According to ML-r2SCAN, Cr2InC (space group R3m) has a formation energy of 0.02 eV/atom.